crystal; symmetry; system; functional; direction-averaged surface stress (tensile positive) [N/m]
NaFeCr2O8; C2/m; (11-2) surface; ML-DFT-r2SCAN; 0.54
Zr6Si2B; P-62m; (10-10)-oriented surface; ML-DFT-r2SCAN; 1.29
CuAl2Se4; P-42m; (100)-oriented surface; ML-DFT-r2SCAN; 0.32
BaSn(PO4)2; C2/m; (131) surface; ML-DFT-r2SCAN; 1.34